Machine-learning estimates, not calculations

cubic PtAl(110)/tetragonal BaTiO3(110) by ML-r²SCAN+rVV10 (remark: this method failed a lab check: work of separation) -> ideal work of separation (W_sep) 1.7 J/m2
cubic PdCu3(110)/orthorhombic VB(010) by ML-r²SCAN+rVV10 -> ideal work of separation (W_sep) 4 J/m2
tetragonal CuAu(110)/tetragonal Cu2CdGeSe4(001) by ML-r²SCAN+rVV10 (remark: this method failed a lab check: work of separation) -> ideal work of separation (W_sep) 1 J/m2
orthorhombic SrSn(010)/orthorhombic Ca3VN3(001) by ML-r²SCAN+rVV10 (remark: this method failed a lab check: work of separation) -> ideal work of separation (W_sep) 0.8 J/m2
Al(001)/V2O5(001) stack by ML-r²SCAN+rVV10 (remark: this method failed a lab check: a work of adhesion's change between two substrates) -> separation work 2.2 J/m2
Pnma SrRuO3(010) on P-421m BaTe3(001) by ML-r²SCAN+rVV10 (remark: this method failed a lab check: work of separation) -> ideal work of separation (W_sep) 0.8 J/m2
rhombohedral LiPb(11-20)/cubic YZn(110) by ML-r²SCAN+rVV10 -> ideal work of separation (W_sep) 1.8 J/m2
monoclinic BiSe2(10-1)/rhombohedral RbYS2(11-20) by ML-r²SCAN+rVV10 -> ideal work of separation (W_sep) 0.7 J/m2
Fm-3m HfB12(110) on P21 Te2O5(001) by ML-r²SCAN+rVV10 (remark: this method failed a lab check: work of separation) -> ideal work of separation (W_sep) 2.4 J/m2
Rh(001)/YB2(10−11) stack by ML-r²SCAN+rVV10 (remark: this method has passed no lab check, and failed one on pairs that react) -> separation work 4.4 J/m2
rhombohedral RbErO2(10-14)/rhombohedral YOF(0001) by ML-r²SCAN+rVV10 -> ideal work of separation (W_sep) 0.6 J/m2
hcp Lu(10-11)/α-MoB(001) by ML-r²SCAN+rVV10 -> ideal work of separation (W_sep) 3.9 J/m2
K(110)/LiF(110) stack by ML-r²SCAN+rVV10 (remark: this method failed a lab check: a work of adhesion's change between two substrates) -> separation work 0.3 J/m2
ε-Cu15Si4(110)/CsCl-type YbPd(110) by ML-r²SCAN+rVV10 -> ideal work of separation (W_sep) 2.9 J/m2
P4/nmm LaOBr(001) on P-1 HfZrO4(001) [baddeleyite (001)] by ML-r²SCAN+rVV10 -> ideal work of separation (W_sep) 0.3 J/m2
cubic Ca(111)/cubic CoSi2(111) by ML-r²SCAN+rVV10 -> ideal work of separation (W_sep) 3.1 J/m2
P63/mmc Tm(0001) on P63/mmc Nb2AlC(10-10) by ML-r²SCAN+rVV10 -> ideal work of separation (W_sep) 2.8 J/m2
hexagonal Cd(0001)/orthorhombic CaTiO3(100) by ML-r²SCAN+rVV10 (remark: this method failed a lab check: work of separation) -> ideal work of separation (W_sep) 0.6 J/m2
cubic MgS(100)/cubic Cu3VS4(110) by ML-r²SCAN+rVV10 -> ideal work of separation (W_sep) 0.7 J/m2
A15 Nb3Au(100)/tetragonal Hf3Te2(001) by ML-r²SCAN+rVV10 -> ideal work of separation (W_sep) 1.6 J/m2
tetragonal CoPt(101)/fcc Pt(100) by ML-r²SCAN+rVV10 -> ideal work of separation (W_sep) 4 J/m2
C15 YNi2(110)/tetragonal TaO2(100) by ML-r²SCAN+rVV10 -> ideal work of separation (W_sep) 2.4 J/m2
orthorhombic antiperovskite Sr3SiO(100)/orthorhombic Sr2SnS4(010) by ML-r²SCAN+rVV10 -> ideal work of separation (W_sep) 1.4 J/m2
Au(111) on TiO2(001) (anatase structure) by ML-r²SCAN+rVV10 (remark: this method failed a lab check: a work of adhesion's change between two substrates) -> separation work 0.6 J/m2
Pt3Sn(111)/W2C(101) stack by ML-r²SCAN+rVV10 (remark: this method has passed no lab check, and failed one on pairs that react) -> separation work 3.7 J/m2
rutile IrO2(101)/cubic Li3Sb(111) by ML-r²SCAN+rVV10 (remark: this method failed a lab check: work of separation) -> ideal work of separation (W_sep) 1.8 J/m2
La(111) on Nb-ended Nb2AlC(0001) (211 MAX structure) by ML-r²SCAN+rVV10 (remark: this method has passed no lab check, and failed one on pairs that react) -> separation work 3.1 J/m2
Pm-3m NiAl(110) on Im-3m Nb(100) by ML-r²SCAN+rVV10 -> ideal work of separation (W_sep) 3.5 J/m2
hexagonal TaB2(0001)/hexagonal PtSb(10-10) by ML-r²SCAN+rVV10 -> ideal work of separation (W_sep) 3.3 J/m2
rhombohedral RbHoO2(10-14)/half-Heusler LiAlSi(110) by ML-r²SCAN+rVV10 -> ideal work of separation (W_sep) 0.7 J/m2
tetragonal Nb3Si2(111)/tetragonal CuAl2(211) by ML-r²SCAN+rVV10 -> ideal work of separation (W_sep) 3.3 J/m2
orthorhombic YF3(010)/sulvanite-type Cu3VSe4(110) by ML-r²SCAN+rVV10 -> ideal work of separation (W_sep) 0.4 J/m2